Machine-learning estimates, not calculations

- monoclinic ZrO2, -1 state of the interstitial B atom: ML-predicted r2SCAN migration barrier 1.56 eV